Rough figures, taken from calculations and perturbed at random.

Result for Na interstitial migration in bixbyite Sc$_{2}$O$_{3}$ (Ia-3, #206, 1+ charge state), approximate DFT (r2SCAN) level, 3D migration energy barrier E$_{m}$: 1.8 eV.
Note on Cr interstitial migration in α-quartz GeO$_{2}$ (P3$_{1}$21, #152, 3+ charge state, unpaired electrons: 3): migration barrier along [0 0 1] with approximate hybrid DFT (HSE06) is 0.55 eV.
Entry for Zn interstitial migration in ordered ferroelectric HfZrO$_{4}$ (Pc, #7, neutral charge state): approximate DFT (r2SCAN) migration barrier along [1 0 0] = 1.74 eV.
Method: approximate DFT (r2SCAN); property: 3D migration energy barrier E$_{m}$; structure: P migration by the interstitial mechanism in TiO2 (I41/amd, anatase, charge +5); value: about 2.6 eV.
As for Ag interstitial migration in wurtzite BeO (P6$_{3}$mc, #186, neutral charge state, unpaired electrons: 1), the migration barrier in the (0 0 1) plane with approximate hybrid DFT (HSE06) comes out at 1.30 eV.
The approximate DFT (r2SCAN) migration barrier in the (0 0 1) plane for B migration by the vacancy mechanism in SiC (P63mc, 4H, on C's site, paired with a vacancy of C, charge +1) is 5.44 eV.
Here the migration barrier along [1 0 0] for F interstitial migration in polar orthorhombic HfO$_{2}$ (Pca2$_{1}$, #29, 1- charge state) is given by approximate DFT (r2SCAN) as 0.9 eV.
The approximate hybrid DFT (HSE06) number for the migration barrier in the (0 0 1) plane of Ga interstitial migration in wurtzite BeO (P6$_{3}$mc, #186, 1+ charge state) is 1.78 eV.
The predicted migration barrier along [0 0 1] for Fe interstitial migration in rutile TiO$_{2}$ (P4$_{2}$/mnm, #136, 3+ charge state, unpaired electrons: 3) (remark: The test that the top is a first-order saddle didn't settle; If the spin changes on the way, to 5 unpaired electrons, the barrier in r2SCAN could be as low as 0.20 eV; In HSE06 the form with 5 unpaired electrons is 0.30 eV lower, and its own barrier is 0.24 eV), using approximate hybrid DFT (HSE06), is about 0.7 eV.
In the case of Pt interstitial migration in fluorite-type CaF$_{2}$ (Fm-3m, #225, 2+ charge state), the 3D migration energy barrier E$_{m}$ from approximate hybrid DFT (HSE06) is about 2.7 eV.
The migration barrier along [0 0 1] for Ga interstitial migration in α-quartz GeO$_{2}$ (P3$_{1}$21, #152, 3+ charge state), according to approximate DFT (r2SCAN), is about 0.1 eV.
